Surrogate-model predictions

* diamond cubic silicon (space group Fd-3m), substitutional Pd atom complexed with a substitutional N atom (Pd_Si–N_Si): ML-estimated HSE06 (remark: shallow levels aren't counted) (0/-1) acceptor level above the valence band 0.62 eV
* monoclinic zirconium dioxide (space group P21/c), Ni at an interstitial site complexed with substitutional La on the Zr site (Ni_i–La_Zr): surrogate HSE06 (remark: shallow levels aren't counted) (0/-1) acceptor level above the valence band 3.37 eV